Output of a DFT surrogate for real and hypothetical materials (not simulated directly)

Sr2Zn2O2SeS (P3m1, no. 156), substitutional nitrogen on the selenium site by ML-r2SCAN with HSE06 band edges (remark: further charges may be stable) → transition level ε(0/-) measured from the VBM 1.01 eV
LaSb3O9 (P2_1/m, no. 11), substitutional magnesium on the lanthanum site by ML-hybrid DFT (HSE06) (remark: further charges may be stable) → transition level ε(0/-) measured from the VBM 0.75 eV
CuSi2BAs4 (I-4, no. 82), arsenic self-interstitial by ML-r2SCAN with HSE06 band edges (remark: further charges may be stable) → transition level ε(0/-) measured from the VBM 0.57 eV
CaCdSi2O6 (C2/c), Si vacancy by ML-r2SCAN with HSE06 band edges (remark: further charges may be stable) → transition level ε(0/-) measured from the VBM 2.30 eV
LaCuOS (P4/nmm), P on S's site by ML-r2SCAN with HSE06 band edges (remark: further charges may be stable) → transition level ε(0/-) measured from the VBM 0.67 eV
Ag2MgSiSe3S (Cm, no. 8), substitutional nitrogen on the sulfur site by ML-DD-RSH-CAM (remark: further charges may be stable) → transition level ε(0/-) measured from the VBM 0.46 eV
Y3ScO6 (Ia-3, no. 206), substitutional strontium on the yttrium site by ML-r2SCAN with HSE06 band edges (remark: further charges may be stable) → transition level ε(0/-) measured from the VBM 0.91 eV
ordered Sc2Se0.5S2.5 (C2/m, no. 12), substitutional antimony on the selenium site by ML-hybrid DFT (HSE06) (remark: further charges may be stable) → transition level ε(0/-) measured from the VBM 0.81 eV
Ca3BN3 (P4/mmm, no. 123), substitutional beryllium on the boron site by ML-r2SCAN with HSE06 band edges (remark: further charges may be stable) → transition level ε(0/-) measured from the VBM 0.04 eV
Na2Ga2S3Se (C2, no. 5), selenium vacancy by ML-r2SCAN+rVV10 with HSE06 band edges (remark: further charges may be stable) → transition level ε(0/-) measured from the VBM 2.83 eV
SrTi4O9 (Pmmn, no. 59), substitutional niobium on the titanium site by ML-DD-RSH-CAM (remark: further charges may be stable) → transition level ε(0/-) measured from the VBM 5.25 eV
Zn2SnO4 (Imma, no. 74), substitutional fluorine on the oxygen site by ML-r2SCAN with HSE06 band edges (remark: further charges may be stable) → transition level ε(0/-) measured from the VBM 3.16 eV